formula & functional & remark & refractive index at 633 nm \\
\hline
amorphous (TeO$_2$)$_{0.341}$(Bi$_2$O$_3$)$_{0.136}$(TiO$_2$)$_{0.261}$(PbO)$_{0.261}$ & ML-r2SCAN with HSE06's shift & a learned potential made the glass; this method failed a lab check & 2.275 \\
amorphous Si82Ca18 oxynitride with 75% N & ML-r2SCAN with HSE06's shift & a learned potential made the glass; this method failed a lab check & 1.924 \\